Output of a DFT surrogate for real and hypothetical materials

When the MgZn2O3(11-20) surface (space group R3m) is calculated with ML-r2SCAN, the ionization potential (IP) is 5.81 eV. When the (10-12) surface of AgBaSb (space group P63/mmc) is calculated with ML-r2SCAN, the ionization potential (IP) is 3.36 eV. We ran ML-r2SCAN+rVV10 on the KAl3O5(100) surface (space group Pnma) and found that its ionization potential (IP) is 4.71 eV. We ran ML-r2SCAN on the Ti3Al4Ga2O15(010) surface (space group Cc) and found that its ionization potential (IP) is 7.29 eV. We ran ML-r2SCAN+rVV10 on the ZnN(210) surface (space group Pbca) and found that its ionization potential (IP) is 4.38 eV. When the CdGa4As4Te(11-20) surface (space group R3m) is calculated with ML-r2SCAN+rVV10, the ionization potential (IP) is 5.18 eV. We ran ML-r2SCAN on the AgInS2(321) surface (space group I4/mcm) and found that its ionization potential (IP) is 5.75 eV. When the Sr3CuBiO6(11-1) surface (space group C2/c) is calculated with ML-r2SCAN, the ionization potential (IP) is 3.44 eV.